Properties predicted by machine learning for real and hypothetical materials

With ML-r2SCAN meta-GGA, we obtain for AuGe₃La₂Ni₄ (space group P4̄m2) a density of states at the Fermi energy of 0.68 per eV per atom.
Calculations on Pb2LaF8 (space group I4/mmm) with ML-r2SCAN meta-GGA yield a density of states at the Fermi energy of 0.38 per eV per atom.
With ML-r2SCAN meta-GGA, we obtain for Ga₂Sn₃Ti₂Zn₁₃ (space group C2/m) a density of states at the Fermi energy of 0.32 per eV per atom.
With ML-r2SCAN meta-GGA, we obtain for Ta2Ni3Al5 (space group Cmc21) a density of states at the Fermi energy of 0.35 per eV per atom.